All results below come from a machine-learned surrogate that estimates what the named method would give; none is a calculation or measurement. Some random noise has been added.

Entry for the nearest-neighbour configuration of Ga at a site normally held by W and Ge on the W sublattice in monolayer WSe2: ML-HSE06 complex binding energy (sum of the two neutral formation energies minus that of the neutral pair) = 0.70 eV.
Result for the nearest-neighbour configuration of the Zr_Hf substitutional defect and an extra Pd atom between lattice sites in polar orthorhombic HfO2, ML-HSE06 level, neutral-pair binding energy (positive when the pair is more stable than its separate neutral parts): 1.0 eV.
The ML-HSE06 functional places the neutral-state binding energy for Br at a site normally held by O and an extra Mn atom between lattice sites in adjacent positions in the polar orthorhombic HfO2 lattice at about -0.4 eV.
For reference, the ML-HSE06 defect-pair binding energy for Pt at an interstitial site in the first coordination shell of the As_Se substitutional defect in bulk 2H-WSe2 (remark: all defects neutral) is 2.0 eV.
Entry for tetragonal SrTiO3 with the Sc interstitial sitting right next to Ag at an interstitial site: ML-HSE06 complex binding energy (sum of the two neutral formation energies minus that of the neutral pair) = 0.3 eV.
Density functional theory with ML-HSE06 puts the binding energy (energy released when two neutral defects form a neutral pair) for a single N interstitial with S substituting for O as its nearest neighbour in HfSiO4 at 0.6 eV.
Applied to an added Pd atom on top of the layer paired with the Mo vacancy at nearest-neighbour distance in monolayer MoS2, ML-HSE06 gives the pair binding strength (energy by which the neutral pair lies below its separate neutral constituents) as 4.40 eV.
Q: What is the ML-HSE06 pair binding strength (energy by which the neutral pair lies below its separate neutral constituents) for the Zn interstitial and the H-on-As substitution in adjacent positions in the zinc-blende BAs lattice? A: 4.68 eV.
With the ML-HSE06 functional, the pair binding energy for the Cl interstitial as a nearest neighbour of a single Au atom replacing Ga in wurtzite GaN (remark: all defects neutral) works out to about 2.18 eV.
The neutral-pair binding energy for the Cr_i defect and H at a site normally held by O on neighbouring sites in polar orthorhombic HfO2, according to ML-HSE06, is 3.16 eV.
Our ML-HSE06 estimate of the defect binding energy (pair and separate parts all uncharged, positive means bound) for the 1NN complex of interstitial B with one Cl atom in an interstitial position in cubic BN is 3.5 eV.
The neutral-pair binding energy (positive when the pair is more stable than its separate neutral parts) obtained with ML-HSE06 for Mo on the Ti sublattice in the first coordination shell of the Ag-on-Sr substitution in SrTiO3 (I4/mcm) is about 1.01 eV.
The predicted pair binding energy for the C_i defect immediately neighbouring one S atom in place of a host N atom in Si3N4 (remark: all defects neutral), using ML-HSE06, is 3.2 eV.
We report the ML-HSE06 pair binding energy for a single Zr atom replacing W paired with a single Ag atom replacing W at nearest-neighbour distance in WSe2 (P63/mmc) (remark: all defects neutral) as 1.0 eV.
With ML-HSE06, the neutral-state binding energy for a defect pair in AlAs (F-43m) with the Co_Al substitutional defect next to H on the As sublattice is 0.4 eV.
